A fitted model's guesses (not calculations):

Crystal; Space group; Theory; Remark; Predicted energy gap [eV]
AsMn2O6; P-3; ML-r2SCAN+U; -; 0.61
ClDy3O4; P4/mmm; ML-DFT (r2SCAN); 4f levels left out; 4.19
Pd3Sr2; Cmcm; ML-DFT (r2SCAN); -; 0.00
NbTa2B3; P312; ML-r2SCAN+D4; -; 0.00
Ta3GeC2; P63/mmc; ML-DFT (r2SCAN); -; 0.00
Ca2GaN4O2Ti8; P31m; ML-DFT (r2SCAN); -; 0.00
HfZrV4; F-43m; ML-DFT (r2SCAN); -; 0.00
W2C; Pnnm; ML-DFT (r2SCAN); -; 0.00